Rough figures, taken from calculations and perturbed at random

Compound & Symmetry & Case & Method & Remark & Result \\
\hline
4H-SiC & - & B on C's site next to interstitial H & approximate HSE06 & - & complex binding energy with E_F at the conduction band's bottom -0.78 eV \\
polar orthorhombic HfO2 & - & C in place of one O atom next to Mg replacing a Hf atom & approximate HSE06 & the host may rearrange around C_O(+4) & binding energy of the complex formed via C_O(+4) + Mg_Hf(-2) → C_O–Mg_Hf(+2) 3.05 eV \\
MgO & Fm-3m & first-neighbour pair formed by one H atom in an interstitial position and an empty Mg lattice site & approximate HSE06 & - & binding energy (positive if they attract) (v_Mg(-2) + H_i(+1) → v_Mg–H_i(-1)) 2.69 eV \\
beta-Si3N4 & P63/m & C on N's site next to O on N's site & approximate HSE06 & C_N–O_N(-2) has rearranged away from the named sites; the host may rearrange around C_N–O_N(-2); the host may rearrange around O_N(-1) & energy released by the reaction C_N(-1) + O_N(-1) → C_N–O_N(-2) -0.2 eV \\
m-ZrO2 & - & Ca-on-Zr substitution as a nearest neighbour of one Nb atom in place of a host Zr atom & approximate HSE06 & - & defect-pair binding energy for Ca_Zr(-2) + Nb_Zr(-1) → Ca_Zr–Nb_Zr(-3) -0.15 eV \\
bixbyite Y2O3 & - & Zr_Y-O_i complex & approximate HSE06 & - & binding energy evaluated at the host's own trapped hole's level -0.77 eV \\
rutile GeO2 & - & F_O-N_O complex & approximate HSE06 & - & binding energy (attraction positive) for F_O(+1) + N_O(0) → F_O–N_O(+1) 0.22 eV \\
monoclinic Ga2O3 & - & vacancy of Ga next to a vacancy of O & approximate HSE06 & v_Ga–v_O can rearrange into a lower defect; the host may rearrange around v_Ga(-2); v_Ga can rearrange into a lower defect & association energy for v_Ga(-2) + v_O(+2) → v_Ga–v_O(0) 3.21 eV \\
ZB InP & - & O atom occupying a P site next to Se substituting for P & approximate HSE06 & the host may rearrange around O_P–Se_P(0) & binding energy (positive if they attract) (between neutral defects) 0.54 eV \\
anatase (TiO2) & - & complex of one F atom in place of a host O atom and an empty Ti lattice site at nearest-neighbour separation & approximate HSE06 & the host may rearrange around F_O–v_Ti(+2); the host may rearrange around v_Ti(0) & association energy for F_O(+1) + v_Ti(0) + h⁺ → F_O–v_Ti(+2) 0.43 eV \\
alpha-quartz SiO2 & P3221 & single Si vacancy directly beside the P_Si substitutional defect & approximate HSE06 & P_Si–v_Si(+1) may not be converged & complex binding energy for total charge +1 0.84 eV \\
crystalline InGaZnO4, with Ga and Zn ordered in rows & - & Si_Ga-Si_Ga pair & approximate HSE06 & - & binding energy evaluated at mid-gap 0.13 eV \\
2H-WSe2 & P63/mmc & Re_W-V_Se pair & approximate HSE06 & the donor level of Re_W is probably too deep & complex binding energy, Re_W(0) + v_Se(-1) → Re_W–v_Se(-1) 1.25 eV \\
diamond cubic Si & - & N on the Si sublattice with N at a site normally held by Si as its nearest neighbour & approximate HSE06 & - & pair binding energy for a Fermi level at the valence band's top 2.04 eV \\
zinc-blende AlAs & F-43m & Be on Al's site next to a vacancy of Al & approximate HSE06 & Be_Al–v_Al can rearrange into a lower defect; v_Al can rearrange into a lower defect & binding energy for Be_Al(-1) + v_Al(-3) → Be_Al–v_Al(-4) -1.24 eV \\
rhombohedral perovskite LaAlO3 & - & nearest-neighbor pair of a missing La atom and a Mg atom occupying an Al site & approximate HSE06 & the host may rearrange around Mg_Al–v_La(0) & binding energy with pair and constituents neutral 0.99 eV \\
wurtzite AlN & P63mc & Be_Al-Si_Al pair & approximate HSE06 & - & binding energy of the 0 complex 0.39 eV \\
Si2N2O & Cmc21 & C_N-C_N pair & approximate HSE06 & - & binding energy in the neutral charge state 0.12 eV \\
bixbyite In2O3 & - & Si occupying one In site and substitutional Zr on the In site on neighbouring sites & approximate HSE06 & - & charge-neutral pair binding energy -0.43 eV \\
zinc-blende GaAs & F-43m & S on As's site next to a vacancy of As & approximate HSE06 & S_As–v_As(-1) can rearrange into a lower defect; the host may rearrange around S_As–v_As(-1); S_As–v_As can rearrange into a lower defect; v_As can rearrange into a lower defect & binding energy for E_F pinned at the conduction band's bottom 0.67 eV \\
HfZrO4 & Pc & Al on Zr's site next to Al on Zr's site, an ordered alloy & approximate HSE06 & the host may rearrange around Al_Zr–Al_Zr(0) & binding energy for all-neutral constituents 0.98 eV \\
alpha-GaN & - & Ge on Ga's site next to interstitial H & approximate HSE06 & - & pair binding energy for a Fermi level at mid-gap -0.74 eV \\
wurtzite BeO & - & H_i defect with F occupying one O site as its nearest neighbour & approximate HSE06 & some electrons of F_O–H_i(-4) may be the host's own; F_O–H_i(-4) may not be converged; some electrons of F_O(-3) may be the host's own & binding energy when E_F lies at the conduction band's bottom -0.14 eV \\
α-Al2O3 & - & single La atom replacing Al directly beside substitutional Ca on the Al site & approximate HSE06 & the host may rearrange around Ca_Al–La_Al(+1) & binding energy (positive if they attract) (Ca_Al(0) + La_Al(+1) → Ca_Al–La_Al(+1)) 0.31 eV \\
diamond & - & empty C lattice site with substitutional Be on the C site as its nearest neighbour & approximate HSE06 & - & binding energy for Be_C(-1) + v_C(0) → Be_C–v_C(-1) 4.41 eV \\
wurtzite ZnO & P63mc & nearest-neighbour pair of S substituting for O and the Na_Zn substitutional defect & approximate HSE06 & a level of Na_Zn may be missing & binding energy associated with Na_Zn(-1) + S_O(0) → Na_Zn–S_O(-1) -0.08 eV \\
hafnon, HfSiO4 & - & N at an O site paired with a P_Si substitution & approximate HSE06 & - & complex binding energy, N_O(0) + P_Si(+1) → N_O–P_Si(+1) 0.38 eV \\
germanium & - & Bi on the Ge sublattice directly beside a vacancy on the Ge sublattice & approximate HSE06 & - & binding energy (positive if they attract) (Bi_Ge(+1) + v_Ge(-4) → Bi_Ge–v_Ge(-3)) 1.97 eV \\
zinc-blende ZnSe & - & Li on Zn's site next to interstitial H & approximate HSE06 & - & binding energy with pair and constituents neutral 3.48 eV \\
zinc-blende CdTe & F-43m & complex of a Te vacancy and a H atom at an interstitial site & approximate HSE06 & - & binding energy (positive if they attract) (between neutral defects) 1.27 eV \\